a KNbO3(010) (Amm2)/Te3SeO8(001) (P-1) stack was studied in ML-r2SCAN+rVV10 with HSE06 band edges, where its ΔEv (KNbO3 relative to Te3SeO8) equals -0.71 eV.

an AlInN2(010) (Pmc21) [wurtzite (10-10)]/ScNbO4(110) (P2/c) stack, coincidence cell 2 was studied in ML-r2SCAN+rVV10 with HSE06 band edges, where its ΔEv (AlInN2 relative to ScNbO4) equals 1.90 eV.

Within ML-r2SCAN+rVV10 with HSE06 band edges, P4/nmm LaCuOSe(101) on Cmc21 BaMgF4(010) is found to have a ΔEv (LaCuOSe relative to BaMgF4) of 6.12 eV.

an AlSb(110) (F-43m)/BaF2(111) (Fm-3m) stack was studied in ML-r2SCAN+rVV10 with HSE06 band edges, where its ΔEv (AlSb relative to BaF2) equals 5.83 eV.

a Sr3BiN(100) (Pm-3m)/ZnGa2S4(100) (I-4) stack, coincidence cell 2 was studied in ML-r2SCAN+rVV10 with HSE06 band edges, where its ΔEv (Sr3BiN relative to ZnGa2S4) equals 2.35 eV.

a C(100) (Fd-3m)/Sr2PrSbO6(10-14) (R-3) stack was studied in ML-r2SCAN+rVV10 with HSE06 band edges (remark: 4f levels left out), where its ΔEv (C relative to Sr2PrSbO6) equals 2.16 eV.

Within ML-r2SCAN+rVV10 with HSE06 band edges, a MgF2(101) (P42/mnm)/SrTiO3(100) (Pm-3m) stack is found to have a ΔEv (MgF2 relative to SrTiO3) of -2.95 eV.

a NaCl(100) (Fm-3m)/BiI3(01-12) (R-3) stack was studied in ML-r2SCAN+rVV10 with HSE06 band edges, where its ΔEv (NaCl relative to BiI3) equals -1.26 eV.

P-3m1 HfS2(0001) on Fm-3m BaO(100) was studied in ML-r2SCAN+rVV10 with HSE06 band edges, where its ΔEv (HfS2 relative to BaO) equals -0.83 eV.

Within ML-r2SCAN+rVV10 with HSE06 band edges, a KHoS2(10-14) (R-3m)/AlSb(110) (F-43m) stack (remark: 4f levels left out) is found to have a ΔEv (KHoS2 relative to AlSb) of -1.78 eV.

Within ML-r2SCAN+rVV10 with HSE06 band edges, P-4m2 HgCdTe2(100) [zincblende (110)] on P42/mnm MgH2(100) is found to have a ΔEv (HgCdTe2 relative to MgH2) of 2.33 eV.

Within ML-r2SCAN+rVV10 with HSE06 band edges, a Cs2HgO2(001) (I4/mmm)/ZrO2(100) (Pca21) stack is found to have a ΔEv (Cs2HgO2 relative to ZrO2) of 4.02 eV.

a SiSe2(010) (Ibam)/BaAu2P4(001) (Fddd) stack was studied in ML-r2SCAN+rVV10 with HSE06 band edges, where its ΔEv (SiSe2 relative to BaAu2P4) equals -1.45 eV.

Within ML-r2SCAN+rVV10 with HSE06 band edges, a PbZrO3(001) (Pbam)/InN(11-20) (P63mc) stack is found to have a ΔEv (PbZrO3 relative to InN) of -0.70 eV.

a Sr3BiN(110) (Pm-3m)/AlN(11-20) (P63mc) stack was studied in ML-r2SCAN+rVV10 with HSE06 band edges, where its ΔEv (Sr3BiN relative to AlN) equals 4.06 eV.

Within ML-r2SCAN+rVV10 with HSE06 band edges, a RuAs2(010) (Pnnm)/RbCoO2(10-14) (P63/mmc) stack is found to have a ΔEv (RuAs2 relative to RbCoO2) of 0.96 eV.